a-Al0.78Si0.18Hf0.04O1.05N0.37 by ML-r2SCAN meta-GGA (remark: a learned potential made the glass) → static dielectric constant 9.0
amorphous Si48C42O10 at 2.517 g/cm³ by ML-r2SCAN meta-GGA (remark: a learned potential made the glass) → static dielectric constant 10.9
a-Ge43Te50S7 (at.%) by ML-r2SCAN meta-GGA (remark: a learned potential made the glass) → static dielectric constant 28.2
amorphous Sb54Al38Ge8 oxide by ML-r2SCAN meta-GGA (remark: a learned potential made the glass) → static dielectric constant 11.9
a-Al2O3–Nb2O5–ZrO2–La2O3 (23.4 mol% Al2O3, 21 mol% Nb2O5, 38.7 mol% ZrO2, 16.9 mol% La2O3) by ML-r2SCAN meta-GGA (remark: a learned potential made the glass) → static dielectric constant 19.6
amorphous Ba78Sr16P6 oxide by ML-r2SCAN meta-GGA (remark: a learned potential made the glass) → static dielectric constant 17.1
a-HfO2–Y2O3–La2O3–ZrO2 (41.8 mol% HfO2, 15.7 mol% Y2O3, 15 mol% La2O3, 27.5 mol% ZrO2) by ML-r2SCAN meta-GGA (remark: a learned potential made the glass) → static dielectric constant 21.7
amorphous Ge54Zn21Ga18Co7 oxide by ML-r2SCAN meta-GGA (remark: a learned potential made the glass) → static dielectric constant 9.5
a-La2O3–Ta2O5–Y2O3 (55 mol% La2O3, 33 mol% Ta2O5, 12 mol% Y2O3) by ML-r2SCAN meta-GGA (remark: a learned potential made the glass) → static dielectric constant 22.2
amorphous Nb64Zr20La16 oxide by ML-r2SCAN meta-GGA (remark: a learned potential made the glass) → static dielectric constant 23.4
a-Zr0.39Si0.39B0.22O0.65N0.83 by ML-r2SCAN meta-GGA (remark: a learned potential made the glass) → static dielectric constant 14.1
amorphous Zr60Sr28Si12 oxide by ML-r2SCAN meta-GGA (remark: a learned potential made the glass) → static dielectric constant 17.0
amorphous Si77Ni14B9 oxynitride with 40% N by ML-r2SCAN meta-GGA (remark: a learned potential made the glass) → static dielectric constant 6.07
a-H44Si56 (1.953 g/cm3) by ML-r2SCAN meta-GGA (remark: a learned potential made the glass) → static dielectric constant 10.3
a-BaO–Al2O3–HfO2 (63 mol% BaO, 23.5 mol% Al2O3, 13.6 mol% HfO2) by ML-r2SCAN meta-GGA (remark: a learned potential made the glass) → static dielectric constant 13.2
amorphous Al63Hf21Nb16 oxide by ML-r2SCAN meta-GGA (remark: a learned potential made the glass) → static dielectric constant 13.2
a-SnO2–Ga2O3–MgO–ZnO (61.4 mol% SnO2, 13.6 mol% Ga2O3, 21.6 mol% MgO, 3.4 mol% ZnO) by ML-r2SCAN meta-GGA (remark: a learned potential made the glass) → static dielectric constant 13.4
a-In2O3–WO3–SiO2 (27.4 mol% In2O3, 43.3 mol% WO3, 29.3 mol% SiO2) by ML-r2SCAN meta-GGA (remark: a learned potential made the glass) → static dielectric constant 10.4
amorphous Si27Ge20Te53 by ML-r2SCAN meta-GGA (remark: a learned potential made the glass) → static dielectric constant 15.7
a-Ge43Te33Se24 (at.%) by ML-r2SCAN meta-GGA (remark: a learned potential made the glass) → static dielectric constant 23.3
a-Bi37Si17Te10S36 (at.%) by ML-r2SCAN meta-GGA (remark: a learned potential made the glass) → static dielectric constant 19.4
a-SiO2–B2O3–SrO (64.1 mol% SiO2, 28.2 mol% B2O3, 7.7 mol% SrO) by ML-r2SCAN meta-GGA (remark: a learned potential made the glass) → static dielectric constant 4.31
a-Ge76As24 (at.%) by ML-r2SCAN meta-GGA (remark: a learned potential made the glass) → static dielectric constant 22.6
a-SiO2–SrO–Al2O3 (56.5 mol% SiO2, 38.7 mol% SrO, 4.7 mol% Al2O3) by ML-r2SCAN meta-GGA (remark: a learned potential made the glass) → static dielectric constant 8.0
a-Se70Cr20Te10 by ML-r2SCAN meta-GGA (remark: a learned potential made the glass) → static dielectric constant 13.0
amorphous As55Ga19Te26 by ML-r2SCAN meta-GGA (remark: a learned potential made the glass) → static dielectric constant 18.8
a-Pt18B82 (at.%, 2.238 g/cm3) by ML-r2SCAN meta-GGA (remark: a learned potential made the glass) → static dielectric constant 17.7
amorphous Zr64Al19P17 oxide by ML-r2SCAN meta-GGA (remark: a learned potential made the glass) → static dielectric constant 15.8
amorphous Si60Ti29B11 oxide by ML-r2SCAN meta-GGA (remark: a learned potential made the glass) → static dielectric constant 6.11
a-TiO2–BaO (66 mol% TiO2, 34 mol% BaO) by ML-r2SCAN meta-GGA (remark: a learned potential made the glass) → static dielectric constant 19.3
a-SrO–GeO2–ZrO2 (85 mol% SrO, 10 mol% GeO2, 5 mol% ZrO2) by ML-r2SCAN meta-GGA (remark: a learned potential made the glass) → static dielectric constant 13.7
amorphous Ni37Ta35P28 oxide by ML-r2SCAN meta-GGA (remark: a learned potential made the glass) → static dielectric constant 10.7